Within ML-HSE06, triclinic C₂₄H₂₀Cl₂N₂O₄ (P1̄) is found to have a predicted band gap of 3.6 eV. Within ML-HSE06, C14H8Ga2S2 (P21/c) is found to have a predicted band gap of 3.5 eV. Mg3O2 (P63/mmc) was studied in ML-HSE06, where its predicted band gap equals 0.0 eV. tetragonal NaInSnSe₄ (I4̄) was studied in ML-HSE06, where its predicted band gap equals 2.5 eV. monoclinic Ni₂V₄MoO₁₅ (C2/m) was studied in ML-HSE06, where its predicted band gap equals 3.1 eV. monoclinic strontium pyrotantalate (C2/m) was studied in ML-HSE06, where its predicted band gap equals 6.2 eV. Within ML-HSE06, cubic Sr₄ON₂ (Fm3̄m) is found to have a predicted band gap of 1.4 eV. monoclinic Ag₂CuVO₂S₂ (P2) was studied in ML-HSE06, where its predicted band gap equals 1.8 eV.